Estimates, from a fitted model

For each compound: ML-estimated elastic constant C11 [gigapascals]; ML-estimated enthalpy of formation from the elements [eV/atom]; ML-estimated thermal conductivity k [W/(m K)]; ML-estimated bulk modulus [GPa]; ML-estimated atomic volume [Å³]
F3PbRb = 72 -2.58 1.0 34 20.8
TmP = 215 -1.74 10 100 21.8
Nb2SrPb3O9 = 111 -2.31 1.1 69 15.00
CrTl2F6 = 34.8 -2.42 0.8 24 16.41
K4MnI6 = 23.6 -1.44 0.73 13 41.2
La3KF10 = 131 -4.27 2.4 76 14.94
Ta2MgPb3O9 = 165 -2.37 1.5 110 13.38
Ni0.4B0.6 = 402 -0.21 49 240 7.88